ML estimates for materials that may not exist (not first-principles results)

Crystal & Symmetry & Method & Electronic dielectric constant \\
\hline
K3Sb & Fm-3m & ML-r2SCAN and r2SCAN+rVV10 & 6.0 \\